Rough figures, taken from calculations and perturbed at random

## monoclinic hafnium oxide, pair made of hafnium-site magnesium and hafnium-site indium
approximate DFT-HSE06 results
remark: the host may rearrange around In_Hf–Mg_Hf(+1); the host may rearrange around Mg_Hf(+1)
binding energy Eb (In_{Hf}^{×} + Mg_{Hf}^{•} ⇌ (In_{Hf}-Mg_{Hf})^{•}, energy released on pairing): 1.15 eV